Crystal	Space group	Method	650 nm reflectance [%]
SrLaSiGeMo<sub>2</sub>	No. 1	ML-r2SCAN	48
Sc<sub>2</sub>NbGaC<sub>2</sub>	No. 194	ML-r2SCAN	51
Y<sub>4</sub>Co<sub>7</sub>Zn<sub>6</sub>	No. 229	ML-r2SCAN	59
La<sub>3</sub>ZnO	No. 62	ML-r2SCAN	64